B11O15N (P1), N self-interstitial by ML-DFT-HSE06 (remark: further charges may be stable) => transition level ε(+/0) measured from the VBM 1.4 eV